CuCaBa (space group Cmcm)
functional: ML-r2SCAN
estimated E_g: 0.0 eV

Bi2Ta2IClO7 (space group P4_32_12)
functional: ML-r2SCAN+rVV10
estimated E_g: 2.3 eV

SrSe2 (space group Pa-3)
functional: ML-r2SCAN+rVV10
estimated E_g: 2.2 eV

Cu3Mg5Er4Li9Te17 (space group Cmce)
functional: ML-r2SCAN+rVV10
remark: 4f levels left out
estimated E_g: 1.4 eV

Zn4SiP4 (space group P-4m2)
functional: ML-r2SCAN
estimated E_g: 0.1 eV

AlCaF3 (space group C2)
functional: ML-r2SCAN
estimated E_g: 1.3 eV

La2MgZn4In3 (space group P-4m2)
functional: ML-r2SCAN
estimated E_g: 0.0 eV

Zn3BaO4 (space group P6_522)
functional: ML-r2SCAN
estimated E_g: 2.0 eV